Output of a DFT surrogate (not simulated directly)

formula & theory & remark & result \\
\hline
YScO$_{3}$/LaGa$_{0.5}$In$_{0.5}$O$_{3}$, coherently strained to (001)-oriented KTa$_{0.5}$Nb$_{0.5}$O$_{3}$ & an ML model of a dielectric-dependent hybrid + SOC & this method failed a lab check & conduction band offset of LaGa$_{0.5}$In$_{0.5}$O$_{3}$ with respect to YScO$_{3}$ -1.3 eV \\
β-Al$_{0.5}$In$_{0.5}$GaO$_{3}$/β-Al$_{0.5}$In$_{0.25}$Ga$_{1.25}$O$_{3}$, coherently strained to (001)-oriented β-AlIn$_{0.25}$Ga$_{0.75}$O$_{3}$ & an ML model of a dielectric-dependent hybrid + SOC & this method failed a lab check & conduction band offset of β-Al$_{0.5}$In$_{0.25}$Ga$_{1.25}$O$_{3}$ with respect to β-Al$_{0.5}$In$_{0.5}$GaO$_{3}$ 0.3 eV \\
Sr$_{0.5}$Ca$_{0.5}$SnO$_{3}$/Sr$_{0.5}$Pb$_{0.5}$TiO$_{3}$, coherently strained to (001)-oriented Ba$_{0.5}$Pb$_{0.5}$SnO$_{3}$ & an ML model of a dielectric-dependent hybrid + SOC & this method failed a lab check & conduction band offset of Sr$_{0.5}$Pb$_{0.5}$TiO$_{3}$ with respect to Sr$_{0.5}$Ca$_{0.5}$SnO$_{3}$ -0.1 eV \\
β-Ga$_{2}$O$_{3}$/β-Al$_{0.75}$In$_{0.5}$Ga$_{0.75}$O$_{3}$, coherently strained to (010)-oriented β-Al$_{1.5}$In$_{0.25}$Ga$_{0.25}$O$_{3}$ & an ML model of a dielectric-dependent hybrid + SOC & this method failed a lab check & conduction band offset of β-Al$_{0.75}$In$_{0.5}$Ga$_{0.75}$O$_{3}$ with respect to β-Ga$_{2}$O$_{3}$ -0.1 eV \\
BiAl₀.₇₅Sc₀.₂₅O₃/NaSbO₃ on LaFeO₃(001) & an ML model of a dielectric-dependent hybrid + SOC & this method failed a lab check & conduction band offset of NaSbO$_{3}$ with respect to BiAl$_{0.75}$Sc$_{0.25}$O$_{3}$ -1.3 eV \\
β-Ga$_{2}$O$_{3}$/β-Al$_{0.5}$In$_{0.5}$GaO$_{3}$, coherently strained to (001)-oriented β-Al$_{0.5}$Ga$_{1.5}$O$_{3}$ & an ML model of a dielectric-dependent hybrid + SOC & this method failed a lab check & conduction band offset of β-Al$_{0.5}$In$_{0.5}$GaO$_{3}$ with respect to β-Ga$_{2}$O$_{3}$ -0.1 eV \\
BaZrO$_{3}$/Ba$_{0.5}$Ca$_{0.5}$Zr$_{0.25}$Hf$_{0.75}$O$_{3}$, coherently strained to (001)-oriented Sr$_{0.5}$Pb$_{0.5}$Zr$_{0.75}$Sn$_{0.25}$O$_{3}$ & an ML model of a dielectric-dependent hybrid + SOC & this method failed a lab check & conduction band offset of Ba$_{0.5}$Ca$_{0.5}$Zr$_{0.25}$Hf$_{0.75}$O$_{3}$ with respect to BaZrO$_{3}$ 0.5 eV \\
β-Al$_{1.5}$In$_{0.5}$O$_{3}$/β-Al$_{1.25}$Ga$_{0.75}$O$_{3}$, coherently strained to (010)-oriented β-Ga$_{2}$O$_{3}$ & an ML model of a dielectric-dependent hybrid + SOC & this method failed a lab check & conduction band offset of β-Al$_{1.25}$Ga$_{0.75}$O$_{3}$ with respect to β-Al$_{1.5}$In$_{0.5}$O$_{3}$ 0.5 eV \\
LaGa0.5Lu0.5O3/BiYO3 on BaHf0.75Ge0.25O3(001) & an ML model of a dielectric-dependent hybrid + SOC & this method failed a lab check & conduction band offset of BiYO$_{3}$ with respect to LaGa$_{0.5}$Lu$_{0.5}$O$_{3}$ -2.0 eV \\
SrSnO$_{3}$/Sr$_{0.5}$Pb$_{0.5}$TiO$_{3}$, coherently strained to (001)-oriented La$_{0.5}$Y$_{0.5}$ScO$_{3}$ & an ML model of a dielectric-dependent hybrid + SOC & this method failed a lab check & conduction band offset of Sr$_{0.5}$Pb$_{0.5}$TiO$_{3}$ with respect to SrSnO$_{3}$ -0.2 eV \\
La$_{0.5}$Y$_{0.5}$Al$_{0.75}$Sc$_{0.25}$O$_{3}$/PbZr$_{0.75}$Sn$_{0.25}$O$_{3}$, coherently strained to (001)-oriented KNbO$_{3}$ & an ML model of a dielectric-dependent hybrid + SOC & this method failed a lab check & conduction band offset of PbZr$_{0.75}$Sn$_{0.25}$O$_{3}$ with respect to La$_{0.5}$Y$_{0.5}$Al$_{0.75}$Sc$_{0.25}$O$_{3}$ -2.7 eV \\
β-Ga$_{2}$O$_{3}$/β-AlGaO$_{3}$, coherently strained to ($\bar{2}$01)-oriented β-Al$_{1.5}$Ga$_{0.5}$O$_{3}$ & an ML model of a dielectric-dependent hybrid + SOC & this method failed a lab check & conduction band offset of β-AlGaO$_{3}$ with respect to β-Ga$_{2}$O$_{3}$ 0.9 eV \\